# Predictions of a model fitted to DFT for real and hypothetical materials (not calculations)

tetragonal In2WTi3 (space group P4/mmm, no. 123) / ML-r²SCAN / cohesive energy of the solid: 4.67 eV per atom
orthorhombic GaAg5Pd6 (space group Immm, no. 71) / ML-r²SCAN / ρ0λ product: 14.5 ×10⁻¹⁶ Ω m²
cubic SnGa4Ti (space group F-43m, no. 216) / ML-r²SCAN / root-mean-square Fermi velocity: 5.18 ×10⁵ m/s
triclinic C24H23NO5Mo (space group P1, no. 1) / ML-r2SCAN+rVV10 shifted to the HSE06 gap / predicted absorption threshold measured from the band-gap energy: 0.018 eV
orthorhombic AlNi2Se3 (space group Pnma, no. 62) / ML-r²SCAN / net magnetization: 0.009 T
Cs3LuNb2O8 (space group P-3m1) / ML-r2SCAN shifted to the HSE06 gap / maximum theoretical PV efficiency for a 0.5-micrometer-thick absorber (direct absorption only): 0.0 %
tetragonal CdTl2SiTe4 (space group I-42m, no. 121) / ML-r2SCAN and r2SCAN+rVV10 / refractive index anisotropy (Δn): 0.140
tetragonal CuMgSc4 (space group P4/mmm, no. 123) / ML-r²SCAN / Im ε_inter at ħω = 1.25 eV: 23.8
monoclinic CrCuBaS3 (space group P21/m, no. 11), Cr_i center, at the allowed chemical potentials that minimize its formation energy / ML-r2SCAN with HSE06 band edges (remark: further charges may be stable) / E_form at the VBM (q = +2): 1.29 eV
orthorhombic CoZn2LiSi2O8 (space group C2221, no. 20) / ML-r2SCAN+U / net magnetization: 0.004 T
W3Ti5 (space group Pmm2) / ML-r²SCAN / hyperbolic window width: 0.000 eV
GdRh3(BO3)4 (space group R32) / ML-HSE / sub-bandgap reflectance: 0.126
monoclinic BiNaBa2O6 (space group Pc, no. 7) / ML-r²SCAN / predicted direct band gap with SOC: 1.88 eV
TiPt2B4 (space group Immm) / ML-r²SCAN / bulk modulus under hydrostatic loading: 255 GPa
orthorhombic SnCa2, (1 0 1) surface, from the bulk band edges / ML-r²SCAN / CBM depth below vacuum: 2.87 eV
Be2TeS (space group I-42d), Al on Be's site / ML-r2SCAN with HSE06 band edges (remark: further charges may be stable) / transition level ε(1+/0) measured down from the CBM: 0.14 eV